Within ML-DFT-r2SCAN, a film of IrSi on O-terminated diamond(001) is found to have an interface energy of -1.01 J m-2.